Estimates from a network trained on simulations for possibly hypothetical materials (not simulated directly).

When a stack with a mixed oxide of tungsten (75%) and tellurium (25%) between amorphous SiO₂ and amorphous HfO₂ is calculated with ML-DFT (r2SCAN) (remark: a learned potential made the glass; this method failed a lab check; the HfO2 is largely crystalline), the threshold shift is -0.541 V.
When a stack with a mixed oxide of tungsten (50%) and zirconium (50%) between amorphous SiO₂ and amorphous HfO₂ is calculated with ML-DFT (r2SCAN) (remark: a learned potential made the glass; this method failed a lab check; the HfO2 is largely crystalline), the threshold shift is -0.150 V.
We ran ML-DFT (r2SCAN) on a stack with a mixed oxide of barium (50%) and beryllium (50%) between amorphous SiO₂ and amorphous HfO₂ (remark: a learned potential made the glass; this method failed a lab check; the HfO2 is largely crystalline) and found that its threshold shift is -0.830 V.
We ran ML-DFT (r2SCAN) on a stack with a mixed oxide of barium (50%) and gallium (50%) between amorphous SiO₂ and amorphous HfO₂ (remark: a learned potential made the glass; this method failed a lab check; the HfO2 is largely crystalline) and found that its threshold shift is -0.747 V.
We ran ML-DFT (r2SCAN) on a stack with a mixed oxide of tellurium (75%) and magnesium (25%) between amorphous SiO₂ and amorphous HfO₂ (remark: a learned potential made the glass; this method failed a lab check; the HfO2 is largely crystalline) and found that its threshold shift is -0.727 V.
We ran ML-DFT (r2SCAN) on a stack with a mixed oxide of yttrium (75%) and cerium (25%) between amorphous SiO₂ and amorphous HfO₂ (remark: a learned potential made the glass; this method failed a lab check; the HfO2 is largely crystalline) and found that its threshold shift is -0.442 V.
When a stack with a mixed oxide of samarium (75%) and silver (25%) between amorphous SiO₂ and amorphous HfO₂ is calculated with ML-DFT (r2SCAN) (remark: a learned potential made the glass; this method failed a lab check; the HfO2 is largely crystalline), the threshold shift is -0.740 V.
We ran ML-DFT (r2SCAN) on a stack with a mixed oxide of silver (75%) and gadolinium (25%) between amorphous SiO₂ and amorphous HfO₂ (remark: a learned potential made the glass; this method failed a lab check; the HfO2 is largely crystalline) and found that its threshold shift is -0.887 V.
When a stack with a mixed oxide of phosphorus (75%) and beryllium (25%) between amorphous SiO₂ and amorphous HfO₂ is calculated with ML-DFT (r2SCAN) (remark: a learned potential made the glass; this method failed a lab check; the HfO2 is largely crystalline), the threshold shift is -0.312 V.
We ran ML-DFT (r2SCAN) on an amorphous SiO₂–HfO₂ dielectric stack whose V–Sc–O interlayer contains 3.6×10¹⁴ cations per square centimetre (50% V and 50% Sc) (remark: a learned potential made the glass; this method failed a lab check; the HfO2 is largely crystalline) and found that its threshold shift is -0.156 V.
We ran ML-DFT (r2SCAN) on a stack with a mixed oxide of barium (75%) and lead (25%) between amorphous SiO₂ and amorphous HfO₂ (remark: a learned potential made the glass; this method failed a lab check; the HfO2 is largely crystalline) and found that its threshold shift is -1.317 V.
When a stack with a mixed oxide of gadolinium (50%) and tungsten (50%) between amorphous SiO₂ and amorphous HfO₂ is calculated with ML-DFT (r2SCAN) (remark: a learned potential made the glass; this method failed a lab check; the HfO2 is largely crystalline), the threshold shift is -0.251 V.